Estimates for ideal, clean interfaces

hexagonal Ru(0001)/antifluorite Ir₂P(100) by ML-estimated r²SCAN+rVV10 -> W_sep 5.52 J/m^2